A Pt atom occupying a vanadium lattice site (Pt_V) in CaO₃V (C2/c) was studied in ML-r²SCAN+rVV10, against HSE06's band edges, where its depth ΔE of the deepest defect level from the closer of Ec and Ev equals 0.81 eV.
Within ML-r²SCAN, against HSE06's band edges, an interstitial Cr atom (Crᵢ) in O₇Pr₂Zr₂ (Fd3̄m) (remark: 4f levels left out) is found to have a depth ΔE of the deepest defect level from the closer of Ec and Ev of 2.60 eV.
An interstitial Cl atom (Clᵢ) in AsHf₂O₈Sc (I4̄2m) was studied in ML-r²SCAN, against HSE06's band edges, where its depth ΔE of the deepest defect level from the closer of Ec and Ev equals 2.33 eV.
Interstitial H in BaYAgSe3 (Cmcm) was studied in ML-r²SCAN, against HSE06's band edges, where its depth ΔE of the deepest defect level from the closer of Ec and Ev equals 0.77 eV.
K on Sr's site in SrB2S4 (Cccm) was studied in ML-r²SCAN, against HSE06's band edges, where its depth ΔE of the deepest defect level from the closer of Ec and Ev equals 0.56 eV.
Within ML-r²SCAN, against HSE06's band edges, an O vacancy defect (Vac_O) in CaMgO₂ (R3̄m) is found to have a depth ΔE of the deepest defect level from the closer of Ec and Ev of 2.18 eV.
Within ML-r²SCAN, against HSE06's band edges, a Zr atom occupying a Nb lattice site (Zr_Nb) in Cu₁₅Nb₄S₂₀Ta (P4̄2m) is found to have a depth ΔE of the deepest defect level from the closer of Ec and Ev of 0.283 eV.
An interstitial H atom (Hᵢ) in BaPdS₄Sn (I4/mcm) was studied in ML-r²SCAN+rVV10, against HSE06's band edges, where its depth ΔE of the deepest defect level from the closer of Ec and Ev equals 0.71 eV.
Within ML-r²SCAN, against HSE06's band edges, S on N's site in Ga7BN8 (Cm) is found to have a depth ΔE of the deepest defect level from the closer of Ec and Ev of 0.470 eV.
Be on Al's site in Ga3AlP4 (I-42m) was studied in ML-r²SCAN, against HSE06's band edges, where its depth ΔE of the deepest defect level from the closer of Ec and Ev equals 0.176 eV.
Within ML-r²SCAN+rVV10, against HSE06's band edges, a P atom occupying a Se lattice site (P_Se) in CdMg₂S₂Se (Cmc2₁) is found to have a depth ΔE of the deepest defect level from the closer of Ec and Ev of 1.43 eV.
Within ML-r²SCAN, against HSE06's band edges, Sc vacancy in Sr3Sc2O5Cl2 (I4/mmm) is found to have a depth ΔE of the deepest defect level from the closer of Ec and Ev of 1.64 eV.
Within ML-r²SCAN+rVV10, against HSE06's band edges, interstitial Br in Mn3Se4 (P-1) is found to have a depth ΔE of the deepest defect level from the closer of Ec and Ev of 0.274 eV.
Within ML-r²SCAN+rVV10, against HSE06's band edges, a S atom occupying a Cl lattice site (S_Cl) in Cl₄Fr₃Mn₂O₃Rb₃ (P3̄m1) is found to have a depth ΔE of the deepest defect level from the closer of Ec and Ev of 1.30 eV.
Bi on S's site in Ag2Al2Se3S (C2) was studied in ML-r²SCAN, against HSE06's band edges, where its depth ΔE of the deepest defect level from the closer of Ec and Ev equals 1.00 eV.
Within ML-r²SCAN, against HSE06's band edges, a Ga atom occupying an O lattice site (Ga_O) in O₄ScTa (P2/c) is found to have a depth ΔE of the deepest defect level from the closer of Ec and Ev of 2.16 eV.
An interstitial B atom (Bᵢ) in H₂CTe (I4̄2d) was studied in ML-r²SCAN, against HSE06's band edges, where its depth ΔE of the deepest defect level from the closer of Ec and Ev equals 0.73 eV.
A vanadium atom occupying an Al lattice site in AlP (F4̄3m) was studied in ML-r²SCAN, against HSE06's band edges, where its depth ΔE of the deepest defect level from the closer of Ec and Ev equals 0.55 eV.
Mn on Te's site in BeTe (F-43m) was studied in ML-r²SCAN, against HSE06's band edges, where its depth ΔE of the deepest defect level from the closer of Ec and Ev equals 1.01 eV.
Within ML-r²SCAN, against HSE06's band edges, an interstitial H atom (Hᵢ) in Ca₄N₄Sn (P2₁/c) is found to have a depth ΔE of the deepest defect level from the closer of Ec and Ev of 0.289 eV.
An interstitial Ge atom (Geᵢ) in BiSbTe₃ (R3m) was studied in ML-r²SCAN+rVV10, against HSE06's band edges, where its depth ΔE of the deepest defect level from the closer of Ec and Ev equals 0.189 eV.
Interstitial Pd in GaAlO3 (Pna21) was studied in ML-r²SCAN, against HSE06's band edges, where its depth ΔE of the deepest defect level from the closer of Ec and Ev equals 2.05 eV.
As on Se's site in Sc2GeSe4 (Fd-3m) was studied in ML-r²SCAN+rVV10, against HSE06's band edges, where its depth ΔE of the deepest defect level from the closer of Ec and Ev equals 0.196 eV.
An interstitial Al atom (Alᵢ) in ordered Hf₀.₅Ti₀.₅O₂ (P1̄) was studied in ML-r²SCAN, against HSE06's band edges, where its depth ΔE of the deepest defect level from the closer of Ec and Ev equals 1.14 eV.
Within ML-r²SCAN, against HSE06's band edges, a vanadium atom occupying a Sc lattice site in S₃Sc₂ (Fddd) is found to have a depth ΔE of the deepest defect level from the closer of Ec and Ev of 0.64 eV.
As on Se's site in CuGaSiSe4 (I-4) was studied in ML-r²SCAN, against HSE06's band edges, where its depth ΔE of the deepest defect level from the closer of Ec and Ev equals 1.03 eV.
A Zr atom occupying a Nb lattice site (Zr_Nb) in Nb₂O₅ (Pbam) was studied in ML-r²SCAN, against HSE06's band edges, where its depth ΔE of the deepest defect level from the closer of Ec and Ev equals 1.17 eV.
A Pb atom occupying a Bi lattice site (Pb_Bi) in As₂Bi₄Se₃ (P3̄m1) was studied in ML-r²SCAN+rVV10, against HSE06's band edges, where its depth ΔE of the deepest defect level from the closer of Ec and Ev equals 0.113 eV.
An interstitial As atom (Asᵢ) in CuHfRbS₃ (Cmcm) was studied in ML-r²SCAN, against HSE06's band edges, where its depth ΔE of the deepest defect level from the closer of Ec and Ev equals 0.66 eV.
A Zr atom occupying a Nb lattice site (Zr_Nb) in BiNbO₄ (Cc) was studied in ML-r²SCAN, against HSE06's band edges, where its depth ΔE of the deepest defect level from the closer of Ec and Ev equals 0.72 eV.
Within ML-r²SCAN+rVV10, against HSE06's band edges, an interstitial Cl atom (Clᵢ) in Ga₂Se₃Si (P2₁/c) is found to have a depth ΔE of the deepest defect level from the closer of Ec and Ev of 0.75 eV.
An interstitial P atom (Pᵢ) in Ca₂O₄Si (I4/mmm) was studied in ML-r²SCAN, against HSE06's band edges, where its depth ΔE of the deepest defect level from the closer of Ec and Ev equals 2.95 eV.